Estimates, from a fitted model

For each compound: ML-estimated Vickers hardness H_V [GPa]; ML-estimated bulk modulus [GPa]; ML-estimated average atomic volume [Å³]
SnSr2As2 2.87 46.0 29.0